Estimated by a model fitted to DFT

At the ML-DFT-HSE06 level, the Zn–Na complex ($\mathrm{Zn_{Ga}}$–$\mathrm{Na_{i}}$) in beta-gallium(III) oxide shows a binding energy (positive if they attract) (Fermi level at the host's own trapped hole's level) of -0.04 eV.

At the ML-estimated DFT-HSE06 level, the Zn–Li complex ($\mathrm{Zn_{Y}}$–$\mathrm{Li_{i}}$) in C-type yttria shows a binding energy (positive if they attract) (between neutral defects) of 5.21 eV.

According to estimated DFT-HSE06, Be on Si's site next to La on Hf's site in HfSiO4 (I41/amd) has a binding energy (positive if they attract) (Be_Si(0) + La_Hf(-1) → Be_Si–La_Hf(-1)) of 0.73 eV.

According to ML-predicted DFT-HSE06, the Hf–I complex ($\mathrm{Hf_{Si}}$–$\mathrm{I_{N}}$) in beta-silicon nitride has a binding energy (positive if they attract) (Hf_Si(0) + I_N(0) → Hf_Si–I_N(0)) of 1.24 eV.

At the surrogate DFT-HSE06 level, the Ta–Ge complex ($\mathrm{Ta_{Ge}}$–$\mathrm{Ge_{i}}$) in α-quartz germania shows a binding energy (positive if they attract) (Ta_Ge(0) + Ge_i(0) + e⁻ → Ta_Ge–Ge_i(-1)) of 1.61 eV.

At the surrogate DFT-HSE06 level, the As–W complex ($\mathrm{As_{Hf}}$–$\mathrm{W_{Hf}}$) in HfZrO$_{4}$ (HZO) (Pc) (alloy with ordered site occupancy) shows a binding energy (positive if they attract) (As_Hf(-3) + W_Hf(0) → As_Hf–W_Hf(-3)) of 0.35 eV.

According to surrogate DFT-HSE06, the vacancy–F complex ($\mathrm{Va_{Ga}}$–$\mathrm{F_{i}}$) in GaP (gallium phosphide) has a binding energy (positive if they attract) (v_Ga(0) + F_i(+1) → v_Ga–F_i(+1)) of 1.76 eV.

According to estimated DFT-HSE06, Nb on La's site next to interstitial Cr in hexagonal La2O3 (P-3m1) has a binding energy (positive if they attract) (Nb_La(+1) + Cr_i(0) → Nb_La–Cr_i(+1)) of 1.04 eV.

According to surrogate DFT-HSE06, the Cu–Ga complex ($\mathrm{Cu_{i}}$–$\mathrm{Ga_{i}}$) in GaN (gallium nitride) has a binding energy (positive if they attract) (Cu_i(+1) + Ga_i(+3) → Cu_i–Ga_i(+4)) of -0.85 eV.

At the ML-predicted DFT-HSE06 level, the As–Sb complex ($\mathrm{As_{Ga}}$–$\mathrm{Sb_{Ga}}$) in GaAs (gallium arsenide) shows a binding energy (positive if they attract) (Fermi level at the valence band's top) of -0.99 eV.

According to estimated DFT-HSE06, Al on Si's site next to interstitial H in alpha-quartz SiO2 (P3221) has a binding energy (positive if they attract) (between neutral defects) of 5.93 eV.

At the ML-DFT-HSE06 level, the Nb–Li complex ($\mathrm{Nb_{Hf}}$–$\mathrm{Li_{i}}$) in monoclinic hafnia (P2$_{1}$/c) shows a binding energy (positive if they attract) (Nb_Hf(+1) + Li_i(+1) → Nb_Hf–Li_i(+2)) of -0.09 eV.

At the ML-DFT-HSE06 level, Ag on Sn's site next to F on O's site in rutile SnO2 (P42/mnm) shows a binding energy (positive if they attract) (Ag_Sn(0) + F_O(+1) → Ag_Sn–F_O(+1)) of 0.75 eV.

At the ML-predicted DFT-HSE06 level, the Ge–Ge complex ($\mathrm{Ge_{Sr}}$–$\mathrm{Ge_{Ti}}$) in tetragonal STO shows a binding energy (positive if they attract) (Ge_Sr(+2) + Ge_Ti(0) → Ge_Sr–Ge_Ti(+2)) of 0.06 eV.

According to ML-estimated DFT-HSE06, the Ag–Al complex ($\mathrm{Ag_{Si}}$–$\mathrm{Al_{Si}}$) in Si (silicon) has a binding energy (positive if they attract) (between neutral defects) of 1.37 eV.

At the ML-estimated DFT-HSE06 level, B on Ga's site next to interstitial Co in CuAu-I ordered InGaAs2 (P-4m2) (an ordered alloy) shows a binding energy (positive if they attract) (B_Ga(0) + Co_i(+2) → B_Ga–Co_i(+2)) of 0.15 eV.

According to ML-estimated DFT-HSE06, P on Si's site next to interstitial Cu in 3C-SiC (F-43m) has a binding energy (positive if they attract) (Fermi level at the valence band's top) of -0.43 eV.

According to ML-estimated DFT-HSE06, S on O's site next to a vacancy of In in bixbyite In2O3 (Ia-3) has a binding energy (positive if they attract) (S_O(+2) + v_In(0) → S_O–v_In(+2)) of 4.68 eV.

At the ML-DFT-HSE06 level, Na on Cu's site next to interstitial H in Cu2O (Pn-3m) shows a binding energy (positive if they attract) (Na_Cu(0) + H_i(-1) → Na_Cu–H_i(-1)) of 0.24 eV.

According to surrogate DFT-HSE06, the Ge–Mo complex ($\mathrm{Ge_{Zr}}$–$\mathrm{Mo_{Zr}}$) in baddeleyite (zirconium dioxide) has a binding energy (positive if they attract) (between neutral defects) of 0.11 eV.

According to surrogate DFT-HSE06, the Ge–Nb complex ($\mathrm{Ge_{Mg}}$–$\mathrm{Nb_{Mg}}$) in MgO (magnesium oxide) has a binding energy (positive if they attract) (Ge_Mg(-2) + Nb_Mg(0) → Ge_Mg–Nb_Mg(-2)) of 1.17 eV.

At the ML-estimated DFT-HSE06 level, the Cl–vacancy complex ($\mathrm{Cl_{O}}$–$\mathrm{Va_{Ti}}$) in anatase (titanium dioxide) shows a binding energy (positive if they attract) (between neutral defects) of 3.26 eV.

At the ML-estimated DFT-HSE06 level, the Ca–K complex ($\mathrm{Ca_{Zn}}$–$\mathrm{K_{In}}$) in InGaZnO$_{4}$ (IGZO) (P2/m) (alloy with ordered site occupancy) shows a binding energy (positive if they attract) (Ca_Zn(0) + K_In(-2) → Ca_Zn–K_In(-2)) of -0.05 eV.

According to ML-predicted DFT-HSE06, Ti on W's site next to interstitial Cr in 2H-WS2 (P63/mmc) has a binding energy (positive if they attract) (Ti_W(-2) + Cr_i(+2) → Ti_W–Cr_i(0)) of 2.26 eV.

According to ML-DFT-HSE06, As on B's site next to Zn on B's site in cubic BAs (F-43m) has a binding energy (positive if they attract) (Fermi level at mid-gap) of 0.84 eV.

According to estimated DFT-HSE06, the vacancy–Li complex ($\mathrm{Va_{Zr}}$–$\mathrm{Li_{i}}$) in zircon (ZrSiO$_{4}$) has a binding energy (positive if they attract) (between neutral defects) of 6.78 eV.

At the estimated DFT-HSE06 level, the Cd–Na complex ($\mathrm{Cd_{Al}}$–$\mathrm{Na_{Al}}$) in θ-aluminum oxide (C2/m) shows a binding energy (positive if they attract) (Cd_Al(-1) + Na_Al(-1) → Cd_Al–Na_Al(-2)) of -0.11 eV.

At the estimated DFT-HSE06 level, the C–Te complex ($\mathrm{C_{Ge}}$–$\mathrm{Te_{Ge}}$) in Ge (germanium) shows a binding energy (positive if they attract) (between neutral defects) of 0.42 eV.

According to estimated DFT-HSE06, the Ti–Ni complex ($\mathrm{Ti_{La}}$–$\mathrm{Ni_{i}}$) in rhombohedral perovskite LAO has a binding energy (positive if they attract) (Ti_La(0) + Ni_i(0) → Ti_La–Ni_i(0)) of 1.05 eV.

According to surrogate DFT-HSE06, the Ca–Mn complex ($\mathrm{Ca_{Al}}$–$\mathrm{Mn_{Al}}$) in AlN (aluminum nitride) has a binding energy (positive if they attract) (Ca_Al(-1) + Mn_Al(0) → Ca_Al–Mn_Al(-1)) of 0.3 eV.

At the estimated DFT-HSE06 level, P on S's site next to Te on S's site in 2H-MoS2 (P63/mmc) shows a binding energy (positive if they attract) (P_S(-1) + Te_S(0) → P_S–Te_S(-1)) of 0 eV.

According to ML-predicted DFT-HSE06, the Mg–W complex ($\mathrm{Mg_{Ca}}$–$\mathrm{W_{Ca}}$) in CaF$_{2}$ (calcium fluoride) (Fm$\bar{3}$m) has a binding energy (positive if they attract) (between neutral defects) of 0.23 eV.